Machine-learning estimates for real and hypothetical materials

Al2CdC (space group Cmcm) was studied in ML-r2SCAN, quasi-harmonic to first order, where its mean linear thermal expansion at 300 K by r2SCAN equals 12.0 10⁻⁶/K. Within ML-r2SCAN, quasi-harmonic to first order, CrHfN₂ (space group I4₁/amd) is found to have a mean linear thermal expansion at 300 K by r2SCAN of 6.8 10⁻⁶/K. La2Hf2O7 (space group Fd-3m) was studied in ML-DFT-r2SCAN, where its mean linear thermal expansion at 300 K equals 8.9 ppm/K. Ti₃CoNi₆Sn₈ (space group P6̄) was studied in ML-r2SCAN, quasi-harmonic to first order, where its mean linear thermal expansion at 300 K by r2SCAN equals 12.7 10⁻⁶/K. LaCoB (space group P4/nmm) was studied in ML-r2SCAN, quasi-harmonic to first order, where its mean linear thermal expansion at 300 K by r2SCAN equals 9.1 10⁻⁶/K. Within ML-r2SCAN+rVV10, ordered ZnTe₀.₇₅Se₀.₂₅ (space group P4̄3m) is found to have a mean linear thermal expansion at 300 K of 8.1 ppm/K. CoSi4 (space group R-3m) was studied in ML-DFT-r2SCAN, where its mean linear thermal expansion at 300 K equals 7.2 ppm/K. SrBe3B2F14 (space group P-1) was studied in ML-DFT-r2SCAN, where its mean linear thermal expansion at 300 K equals 22.6 ppm/K.